Estimated by a model fitted to DFT

crystal	space group	case	method	migration barrier [eV]
zirconium oxide ZrO2	P21/c	Fe_i diffusion, monoclinic, +1 charge state	ML-estimated r2SCAN meta-GGA	2.72
GeO2	P3121	vacancy-mediated C diffusion on the O sublattice, α-quartz, neutral	surrogate r2SCAN meta-GGA	3.07
BN	F-43m	Au_i diffusion, zinc-blende, +1 charge state	surrogate r2SCAN meta-GGA	1.68
zinc telluride ZnTe	F-43m	Br_i diffusion, zinc-blende, +1 charge state	ML-estimated r2SCAN meta-GGA	0.61
TiC	Fm-3m	Ag migration by the vacancy mechanism, rock-salt, on C's site, paired with a vacancy of C	ML-r2SCAN meta-GGA	5.25
zinc selenide ZnSe	F-43m	vacancy-mediated S diffusion on the Se sublattice, zinc-blende, +2 charge state	ML-estimated r2SCAN meta-GGA	1.53
SiC	P63mc	vacancy-mediated Sc diffusion on the Si sublattice, 4H, +3 charge state	ML-r2SCAN meta-GGA	4.55
tantalum carbide TaC	Fm-3m	vacancy-mediated Au diffusion on the C sublattice, rock-salt	ML-predicted r2SCAN meta-GGA	3.9
gallium nitride GaN	P63mc	vacancy-mediated Mn diffusion on the Ga sublattice, wurtzite, -2 charge state	ML-predicted HSE06 hybrid DFT	2.42
tantalum nitride TaN	P-6m2	vacancy-mediated Sb diffusion on the N sublattice, WC-type	ML-r2SCAN meta-GGA	5.31
cadmium telluride CdTe	F-43m	Sn_i diffusion, zinc-blende, +4 charge state	surrogate HSE06 hybrid DFT	1.38
BAs	F-43m	Hf migration by the vacancy mechanism, zinc-blende, on B's site, paired with a vacancy of B, charge -4	estimated r2SCAN meta-GGA	3.83